Machine-learning estimates, not calculations

Calculations on a pair made of a Ga-on-Si substitution and an In-on-Si substitution in 4H-SiC with ML-predicted HSE06 hybrid DFT (remark: shallow levels aren't counted) yield an E_c − ε(-/2-) of 2.14 eV. With estimated HSE06 hybrid DFT, we obtain for a pair made of a Se-on-O substitution and a W-on-Hf substitution in HfO2 (Pca21, No. 29) an E_bind ((Se_O-W_Hf)^4+ formed from Se_O^2+ + W_Hf^2+, positive if bound) of -0.16 eV. With ML-predicted HSE06 hybrid DFT, we obtain for a pair made of the Cr interstitial and interstitial N in hexagonal GaN an E_bind (neutral defects, positive if bound) of 2.22 eV. Calculations on a pair made of a Mo-on-Al substitution and the Na interstitial in sapphire (Al2O3) with ML-HSE06 hybrid DFT yield an E_bind ((Mo_Al-Na_i)^2- formed from Mo_Al^- + Na_i^-, positive if bound) of 1.79 eV.